Crystal & Functional & Remark & Reversible work per unit area to separate the interface into two free surfaces [J/m2] \\
\hline
Pd (111)/ZrSi (210) & ML-r²SCAN+rVV10 & this method failed a lab check & 4.26 \\
RuAl(110) on Zr-ended Zr2SnC(0001) (211 MAX structure) & ML-r²SCAN+rVV10 & this method failed a lab check & 4.54 \\